These calculated values have been blurred a little, so none is exact

[approximate HSE06] wurtzite GaN, Sn_Ga-N_i pair: pair binding energy at total charge +2 = -0.69 eV
[approximate HSE06] monoclinic ZrO2 [P21/c], O interstitial beside Si substituting for Zr: binding energy at E_F = mid-gap = 0.77 eV
[approximate HSE06] InGaZnO4 [P2/m], substitutional Zn on the Ga site as a nearest neighbour of the Ga vacancy, an ordered alloy (remark: the host may rearrange around Zn_Ga–v_Ga(+2); Zn_Ga–v_Ga(+2) has rearranged away from the named sites; the host may rearrange around v_Ga(0); v_Ga can rearrange into a lower defect): binding energy (positive if they attract) (Zn_Ga(+1) + v_Ga(0) + h⁺ → Zn_Ga–v_Ga(+2)) = 1.98 eV
[approximate HSE06] α-quartz SiO2 [P3221], nearest-neighbor pair of interstitial H and F replacing an O atom: pair binding energy (F_O(+1) + H_i(-1) → F_O–H_i(0)) = 3.59 eV
[approximate HSE06] wurtzite AlN, B on Al's site next to Be on Al's site: defect-pair binding energy for B_Al(0) + Be_Al(-1) → B_Al–Be_Al(-1) = -0.13 eV
[approximate HSE06] litharge-type SnO, vacancy left by a missing Sn atom and the K_Sn substitutional defect side by side: binding energy (positive if they attract) (between neutral defects) = -0.62 eV
[approximate HSE06] diamond cubic Si [Fd-3m], bismuth in place of one silicon atom paired with carbon replacing a silicon atom: fixed-charge binding energy (q = 0) = 0.07 eV
[approximate HSE06] β-Si3N4, complex of a Ge_Si substitution and a Ti atom occupying a Si site: binding energy for all-neutral constituents = 0.09 eV
[approximate HSE06] SiGe, ordered as zinc blende (the real alloy is random), phosphorus substituting for germanium paired with a germanium vacancy (remark: P_Ge–v_Ge(-1) can rearrange into a lower defect; the host may rearrange around P_Ge–v_Ge(-1); P_Ge–v_Ge can rearrange into a lower defect; v_Ge(-2) can rearrange into a lower defect): binding energy (positive if they attract) (P_Ge(+1) + v_Ge(-2) → P_Ge–v_Ge(-1)) = 0.83 eV
[approximate HSE06] baddeleyite-type HfO2, Sr on Hf's site next to interstitial F (remark: Sr_Hf–F_i can rearrange into a lower defect; F_i can rearrange into a lower defect): binding energy with the Fermi level at the conduction band's bottom = 0.39 eV
[approximate HSE06] rock-salt MgO, vacant O site adjacent to substitutional N on the O site (remark: N_O–v_O(+5) may not be converged): association energy for N_O(+3) + v_O(+2) → N_O–v_O(+5) = -0.57 eV
[approximate HSE06] zinc-blende GaAs, Si_Ga-H_i pair: binding energy (positive if they attract) (Si_Ga(+1) + H_i(+1) → Si_Ga–H_i(+2)) = 0.13 eV
[approximate HSE06] alpha-Al2O3 [R-3c], interstitial H next to interstitial H: binding energy of the +2 complex = 0.29 eV
[approximate HSE06] bixbyite In2O3, C_O-W_In pair (remark: a level of C_O–W_In may be missing): energy gain upon C_O(+2) + W_In(+3) + 2 e⁻ → C_O–W_In(+3) = 1.13 eV
[approximate HSE06] 2H-MoS2 [P63/mmc], Ta_Mo-V_Mo complex (remark: Ta_Mo–v_Mo(-3) may not be converged): pair binding energy at total charge -3 = -0.94 eV
[approximate HSE06] rhombohedral LaAlO3 [R-3c], F_O-Si_Al pair: binding energy (positive if they attract) (F_O(+1) + Si_Al(+1) → F_O–Si_Al(+2)) = -0.55 eV
[approximate HSE06] bixbyite Sc2O3, vacant Sc site directly beside interstitial H: equilibrium binding energy at mid-gap = 1.8 eV
[approximate HSE06] BN [F-43m], C on B's site next to interstitial H: fixed-charge binding energy for C_B(-1) + H_i(-1) → C_B–H_i(-2) = 2.43 eV
[approximate HSE06] hexagonal La2O3 [P-3m1], vacancy on the lanthanum site beside hafnium replacing a lanthanum atom (remark: a level of Hf_La(0) may be missing): binding energy (positive if they attract) (Hf_La(0) + v_La(-3) → Hf_La–v_La(-3)) = 0.43 eV
[approximate HSE06] 4H-SiC [P63mc], complex of a Be_Si substitution and Ga in place of one Si atom: pair binding energy at total charge -3 = -0.81 eV
[approximate HSE06] CaF2 [Fm-3m], one Na atom in place of a host Ca atom paired with the F vacancy at nearest-neighbour distance: binding energy with pair and constituents neutral = 7.66 eV
[approximate HSE06] HfZrO4 [Pc], Al on the Hf site paired with Al at a Hf site, an ordered alloy (remark: the host may rearrange around Al_Hf–Al_Hf(0)): neutral-state association energy = 1.81 eV
[approximate HSE06] monoclinic Ga2O3, C on O's site next to Ge on Ga's site: binding energy in the neutral charge state = 1.55 eV
[approximate HSE06] zinc-blende GaSb, nearest-neighbour pair of a vacancy left by a missing Sb atom and substitutional Te on the Sb site (remark: Te_Sb–v_Sb can rearrange into a lower defect; v_Sb(-1) can rearrange into a lower defect; v_Sb can rearrange into a lower defect): binding energy with the Fermi level at the conduction band's bottom = 0.82 eV
[approximate HSE06] zinc-blende InP, nearest-neighbour configuration of a vacant In site and S occupying one P site (remark: S_P–v_In can rearrange into a lower defect; v_In can rearrange into a lower defect): complex binding energy, S_P(+1) + v_In(-3) → S_P–v_In(-2) = 1.43 eV
[approximate HSE06] tetragonal rutile SnO2, H_i-H_i complex: charge-neutral pair binding energy = -0.21 eV
[approximate HSE06] wurtzite ZnO, Si-on-Zn substitution paired with substitutional N on the O site at nearest-neighbour distance: energy lowering upon pairing, N_O(-1) + Si_Zn(+2) → N_O–Si_Zn(+1) = 1.71 eV
[approximate HSE06] HfSiO4 [I41/amd], P atom occupying a Si site paired with substitutional Y on the Hf sublattice (remark: some electrons of P_Si–Y_Hf(-4) may be the host's own; P_Si–Y_Hf(-4) may not be converged; some electrons of P_Si(-5) may be the host's own; P_Si(-5) may not be converged): binding energy (positive if they attract) (Fermi level at the conduction band's bottom) = -1.21 eV
[approximate HSE06] zinc-blende BAs, 1NN complex of interstitial H with an empty As lattice site (remark: v_As–H_i(0) can rearrange into a lower defect; v_As–H_i can rearrange into a lower defect; v_As(0) can rearrange into a lower defect): defect-pair binding energy for v_As(0) + H_i(0) → v_As–H_i(0) = 4.31 eV
[approximate HSE06] 3C-GaP, Si_Ga substitution next to the P vacancy (remark: Si_Ga–v_P can rearrange into a lower defect; v_P can rearrange into a lower defect): fixed-charge binding energy for Si_Ga(+1) + v_P(-2) → Si_Ga–v_P(-1) = 0.82 eV
[approximate HSE06] zinc-blende AlAs [F-43m], complex of oxygen on the arsenic site and a H_i interstitial: pair binding energy (O_As(+1) + H_i(+1) → O_As–H_i(+2)) = 0.14 eV
[approximate HSE06] diamond, single Al atom replacing C with Be substituting for C as its nearest neighbour: binding energy (Fermi level at the valence band's top) = 5.9 eV